Estimated by a model fitted to DFT

Crystal & Theory & Work of separation [J/m²] \\
\hline
FeP$_2$(010) [Pnnm] on a MgPdF$_6$(0001) [R$\bar{3}$] substrate & estimated r2SCAN+rVV10 & 3.06 \\